Estimates, from a fitted model

Columns: ML-estimated formation enthalpy [eV atom⁻¹]; ML-estimated Young modulus [gigapascals]
Gd₂Mg₂Mo₄O₁₅, -2.66 90
KH₂SBr, -0.89 11.8
Ta₀.₀₂Nb₀.₉₈C₀.₉₆₉, -0.73 475
YbRu, -0.29 103
P21/m K2GeO3, -2.08 51
Si4Ni3, -0.39 199
TiCa₂O₄ (Fd3̄m, #227), -3.40 185
Ba₀.₂₁Sr₀.₇₉LiF₃, -3.82 101
Mg₀.₉Ni₀.₁O, -2.88 297
Ti₁₄Cu₅₁, -0.07 151
CsBCl₄, -1.64 9.7
LiClO₃, -0.78 38.6
OsS₄, -0.29 47.2
Al₄TbPd (Cmcm, #63), -0.66 152
AgH, 0.19 52
ZnAuF5, -1.71 47.6
Cs₁.₉Rb₀.₁TeCl₆, -1.47 17.3
Sc3Sn5, -0.63 98
YAsO, -2.51 118
ZrNi₂F₈, -2.97 98
Al₁₃N₂, -0.21 121
Fm-3m TaC0.1992N0.7968, -1.03 430
Ce₃Sn₅ (Cmcm, #63), -0.74 84
Ni0.98Pd0.02P2, -0.45 209
NdO₂, -3.24 165
Sr₂In₄CuAu₂S₁₂, -0.84 51
Ti₃Si₃Ni₂, -0.80 265
NaNiN, -0.14 88
GeO, -1.41 74
Hf2FeNi, -0.39 158
Gd₁₀S₁₄O (I4₁/acd, #142), -2.44 94
CdCo, 0.12 109